Machine-learning estimates, not calculations

According to ML-predicted r2SCAN+rVV10, P21/c MoO2(10-1) on Fm-3m NiSi2(111) has a work of interfacial separation of 1.59 J/m².
According to ML-predicted r2SCAN+rVV10, cubic LaPb₃(111) on top of cubic HfO₂(111) (remark: this method failed a lab check: work of separation) has a work of interfacial separation of 0.8 J/m².
At the ML-predicted r2SCAN+rVV10 level, hexagonal ZnO(101̄0) on top of orthorhombic Mg₂SiO₄(100) shows a work of interfacial separation of 1.44 J/m².
At the ML-predicted r2SCAN+rVV10 level, Fd-3m C(100) on I4/mmm Ba2ZrO4(001) shows a work of interfacial separation of 0.62 J/m².
According to ML-predicted r2SCAN+rVV10, TaN(101̄0) [P6̄2m] on top of orthorhombic Mo₂C(010) has a work of interfacial separation of 5.19 J/m².
According to ML-predicted r2SCAN+rVV10, cubic SrSe(100) on top of cubic ScNiSb(110) has a work of interfacial separation of 0.73 J/m².
At the ML-predicted r2SCAN+rVV10 level, B20 PdGa(110) on top of tetragonal SrS₂(112) (remark: this method failed a lab check: work of separation) shows a work of interfacial separation of 0.97 J/m².
According to ML-predicted r2SCAN+rVV10, Pm-3m YbIn(110) on P21/c SrNb2O6(010) (remark: this method failed a lab check: work of separation) has a work of interfacial separation of 1.41 J/m².
According to ML-predicted r2SCAN+rVV10, I41md NbP(001) on P-3m1 BaMg2Sb2(0001) (remark: this method failed a lab check: work of separation) has a work of interfacial separation of 2.04 J/m².
At the ML-predicted r2SCAN+rVV10 level, Pm-3m Pd3Sn(111) on Fm-3m Au(100) shows a work of interfacial separation of 2.59 J/m².
At the ML-predicted r2SCAN+rVV10 level, trigonal Ta₂C(101̄0) on top of hexagonal Pt₂Si₃(0001) shows a work of interfacial separation of 4.39 J/m².
At the ML-predicted r2SCAN+rVV10 level, bcc Ta(111) on top of trigonal Nd₂O₂S(0001) (remark: this method failed a lab check: work of separation) shows a work of interfacial separation of 2.18 J/m².